ML-r2SCAN meta-GGA gives amorphous (SiO2)0.92(SrO)0.08 (remark: a learned potential made the glass) a formation energy of -2.95 eV per atom.
ML-r2SCAN meta-GGA gives amorphous (Al2O3)0.362(SiO2)0.551(Sc2O3)0.087 (remark: a learned potential made the glass) a formation energy of -3.10 eV per atom.